# Output of a DFT surrogate for real and hypothetical materials

Compound & Space group & System & Method & Remark & Result \\
\hline
single-layer Sb2Te3 on a TaN(100) electrode & - & - & ML-r2SCAN+rVV10 with HSE06 band edges & this method failed a lab check & n-type Schottky barrier -0.4 eV \\
In4ScY2La & R-3m & - & ML-r2SCAN & - & predicted energy band gap 0.0 eV \\
URh2Al & Pnma & neutral U vacancy, U-rich & ML-r2SCAN & - & E_form 3.0 eV \\
single-layer PtS2 on a Cu3Au(111) electrode & - & - & ML-r2SCAN+rVV10 with HSE06 band edges & this method failed a lab check & n-type Schottky barrier 1.0 eV \\
glassy La-Si (24 at.% Si, balance La) & - & - & ML-r2SCAN & a learned potential made the glass; the modulus is about 15% above a fully relaxed glass's & tensile modulus 37 GPa \\
monolayer h-BN on Ag(111) & - & - & ML-r2SCAN+rVV10 & - & unrelaxed W_sep 0.4 J/m² \\
ZrSr2O4 & Pbam & Sr vacancy diffusion, ion charge: 2, path: the easiest & ML-r2SCAN on a learned potential's paths & - & migration barrier 0.7 eV \\
Ba0.5Pb0.5Hf0.25Sn0.75O3/Ca0.5Pb0.5Sn0.25Ti0.75O3 interface on a (001) La0.5Bi0.5InO3 substrate & - & - & an ML model of a dielectric-dependent hybrid + spin-orbit coupling & this method failed a lab check & conduction band offset ΔEc (positive if lower in Ba0.5Pb0.5Hf0.25Sn0.75O3) -0.9 eV \\